Machine-learning estimates, not calculations

Pm-3m MgAu(111) on Pnma Ru2Si(001) by ML-predicted r2SCAN+rVV10 => work of separation per unit area 2.77 J/m^2
Mg(10-10) [P6$_{3}$/mmc]/BaZrO$_{3}$(110) [Pm-3m] interface by ML-predicted r2SCAN+rVV10 (remark: this method failed a lab check: work of separation) => work of separation per unit area 1.05 J/m^2
cubic Rb₂PtCl₆(110) on cubic GaN(110) by ML-predicted r2SCAN+rVV10 => work of separation per unit area 0.38 J/m^2
Hf$_{3}$Al$_{3}$C$_{5}$(0001) [P6$_{3}$/mmc]/TaIr$_{3}$(111) [Pm-3m] interface by ML-predicted r2SCAN+rVV10 => work of separation per unit area 4.8 J/m^2
I4/mmm TiAl3(101) on Im-3m Na(110) by ML-predicted r2SCAN+rVV10 => work of separation per unit area 1.27 J/m^2
Fd-3m Ge(110) on Fm-3m NaCl(110) by ML-predicted r2SCAN+rVV10 => work of separation per unit area 0.55 J/m^2
PdCoO$_{2}$(0001) [R-3m]/LaSb(100) [Fm-3m] interface by ML-predicted r2SCAN+rVV10 => work of separation per unit area 3.19 J/m^2
WSe$_{2}$(0001) [P6$_{3}$/mmc]/BaTiO$_{3}$(110) [P4mm] interface by ML-predicted r2SCAN+rVV10 => work of separation per unit area 0.32 J/m^2
SrS(100) [Fm-3m]/Ga$_{4}$GeO$_{8}$(20-1) [C2/m] interface by ML-predicted r2SCAN+rVV10 => work of separation per unit area 0.53 J/m^2
Pm-3m Cu3Au(111) on Fm-3m SnF3(100) by ML-predicted r2SCAN+rVV10 (remark: this method failed a lab check: work of separation) => work of separation per unit area 0.5 J/m^2
TiAl(001) [P4/mmm]/Cu$_{3}$TaS$_{4}$(100) [P-43m] interface by ML-predicted r2SCAN+rVV10 (remark: this method failed a lab check: work of separation) => work of separation per unit area 2.94 J/m^2
Gd$_{2}$BiO$_{2}$(101) [I4/mmm]/Ti(10-10) [P6$_{3}$/mmc] interface by ML-predicted r2SCAN+rVV10 => work of separation per unit area 2.78 J/m^2